To the reader: each result here is what a machine-learned model estimates the named functional would give, not a calculation or measurement. Some random noise has been added.

For a single F interstitial at the boundary between Ge(110) and a film of PtSi (remark: an idealized interface), we find the ML-predicted r2SCAN dopant segregation energy (best interface site relative to the semiconductor interior, negative if the interface is preferred) to be -0.67 eV.
If ML-predicted r2SCAN is used for Hf4CuSi4 (relaxed from COD 7213544) on Si(110) with substitutional Be on the Si site at the interface (remark: an idealized interface), the resulting interface segregation energy (referenced to the dopant inside the semiconductor, negative if the best interface site attracts it) is -2.5 eV.
Going by ML-predicted r2SCAN, the interfacial segregation energy for substitutional Ga on the Si site at the buried interface of CaBi2 (relaxed from COD 7226121)-covered Si(001) (remark: an idealized interface) should be about -0.7 eV.
In this work, the interfacial segregation energy for Sb substituting for Si at the interface between La5Si3 (relaxed from COD 1531377) and SiGe(001) (remark: an idealized interface) at the ML-predicted r2SCAN level is -1.56 eV.
